Rough figures, taken from calculations and perturbed at random

crystal, space group, case, method, remark, result
alpha-GaN, -, F–F defect pair (Fᵢ–Fᵢ), approximate HSE06, F_i can rearrange into a lower defect, E_bind (energy cost of separating the pair) for Fᵢ[-1] + Fᵢ[0] → (Fᵢ-Fᵢ)[-1] 1.7 eV
alpha-quartz SiO₂, "P3₂21, trigonal", C–F defect pair (C_O–Fᵢ), approximate HSE06, C_O–F_i(+3) can rearrange into a lower defect; C_O–F_i(+3) may not be converged; C_O–F_i can rearrange into a lower defect; the host may rearrange around C_O–F_i(+3), transition level (+1/+3) above Ev 0.91 eV
4H-SiC, P63mc, Be on Si's site next to Sc on Si's site, approximate HSE06, Be_Si–Sc_Si(+1) can rearrange into a lower defect; Be_Si–Sc_Si can rearrange into a lower defect, donor level (0/+1) below Ec 2.47 eV
β-Si₃N₄, -, N vacancy, approximate HSE06, -, triple acceptor level (-3/-2) above Ev 5.15 eV
monoclinic HfO₂, "P2₁/c, monoclinic", Ta–Zr defect pair (Ta_Hf–Zr_Hf), approximate HSE06, -, E_bind (energy cost of separating the pair) for Fermi energy at the conduction band edge -0.03 eV
beta-Ga2O3, C2/m, S on O's site next to a vacancy of O, approximate HSE06, -, E_bind (energy cost of separating the pair) for S_O[+2] + V_O[+2] → (S_O-V_O)[+4] -0.32 eV
ordered Hf₀.₅Zr₀.₅O₂, "Pc, monoclinic", "Y–Y defect pair (Y_Zr–Y_Zr), modeled as an ordered alloy", approximate HSE06, the host may rearrange around Y_Zr–Y_Zr(+1), donor level (0/+1) above Ev 0.34 eV
In2O3, Ia-3, "Cu migration by the interstitial mechanism, bixbyite, charge +1", approximate r2SCAN, -, barrier to long-range migration in three dimensions 0.23 eV
AlAs, F-43m, "Cr migration by the interstitial mechanism, zinc-blende, charge +1, unpaired electrons: 5", approximate r2SCAN, -, barrier to long-range migration in three dimensions 1.01 eV
theta-Al₂O₃, "C2/m, monoclinic", N–H defect pair (N_O–Hᵢ), approximate HSE06, -, E_bind (energy cost of separating the pair) for neutral defects 5 eV
diamond cubic Si, Fd-3m, Au on Si's site next to interstitial C, approximate HSE06, Au_Si–C_i(+1) can rearrange into a lower defect; Au_Si–C_i can rearrange into a lower defect, donor level (0/+1) above Ev -0.14 eV
zinc-blende Si₀.₅Ge₀.₅, -, "P–vacancy defect pair (P_Ge–V_Si), modeled as an ordered alloy", approximate HSE06, -, donor level (0/+1) above Ev 0.16 eV
CuAu-I ordered InGaAs2, P-4m2, "Si on Ga's site next to a vacancy of As, an ordered alloy", approximate HSE06, -, E_bind (energy cost of separating the pair) for Si_Ga[+1] + V_As[+1] + 2 e⁻ → (Si_Ga-V_As)[0] -0.17 eV
wurtzite AlN, "P6₃mc, hexagonal", B–O defect pair (B_Al–O_N), approximate HSE06, -, E_bind (energy cost of separating the pair) for B_Al[0] + O_N[+1] → (B_Al-O_N)[+1] 0.78 eV
zinc-blende ZnSe, "F4̄3m, cubic", Cl–vacancy defect pair (Cl_Se–V_Zn), approximate HSE06, the host may rearrange around Cl_Se–v_Zn(+1), transition level (-1/+1) below Ec 2.29 eV
A-type La₂O₃, -, N–Zr defect pair (N_O–Zr_La), approximate HSE06, -, transition level (-2/0) above Ev 4.47 eV